Surrogate-model predictions

Task: estimate the ML-estimated HSE06 result for a carbon atom at an interstitial site beside lutetium substituting for hafnium in monoclinic HfO2 in P21/c (remark: shallow levels aren't counted).
Answer: (-1/-2) level measured from the valence band maximum 3.86 eV